Surrogate-model predictions

[ML-estimated r2SCAN+rVV10] P-6m2 ZrTe(10-10) on Pnma Co2Si(001): work of separation = 1.49 J/m²
[ML-estimated r2SCAN+rVV10] Be(0001) on PdCoO2(01−11) (delafossite structure) (remark: this method has passed no lab check, and failed one on pairs that react): work of separation = 3.52 J/m²
[ML-estimated r2SCAN+rVV10] Sr3V2O8 (0001) [R-3m]/InGaO3 (0001) [P63/mmc] interface: work of separation = 0.6 J/m²
[ML-estimated r2SCAN+rVV10] Au (100) [Fm-3m]/Ta4N5 (100) [I4/m] interface: work of separation = 2.33 J/m²
[ML-estimated r2SCAN+rVV10] Fd-3m NdPt2(111) on P63/mmc Tm(0001): work of separation = 3.51 J/m²
[ML-estimated r2SCAN+rVV10] NbB2 (11-20) [P6/mmm]/LaCu2 (10-11) [P6/mmm] interface: work of separation = 3.17 J/m²
[ML-estimated r2SCAN+rVV10] P63/mmc TlInS2(0001) on P-3m1 BaMg2As2(0001): work of separation = 0.32 J/m²
[ML-estimated r2SCAN+rVV10] CaO (100) [Fm-3m]/Ba2ZnN2 (001) [I4/mmm] interface: work of separation = 0.54 J/m²
[ML-estimated r2SCAN+rVV10] P4/mmm TiAl(110) on R-3m Ba2NF(10-14) (remark: this method failed a lab check: work of separation): work of separation = 1.76 J/m²
[ML-estimated r2SCAN+rVV10] Ca3SnO (100) [Pm-3m]/AlN (10-10) [P63mc] interface: work of separation = 1.74 J/m²
[ML-estimated r2SCAN+rVV10] film of Pb (111) on TiSi-ended Ti5Si3 (0001) (remark: this method has passed no lab check, and failed one on pairs that react): work of separation = 1.43 J/m²
[ML-estimated r2SCAN+rVV10] Fd-3m ZrW2(110) on Fm-3m LiI(110) (remark: this method failed a lab check: work of separation): work of separation = 1.03 J/m²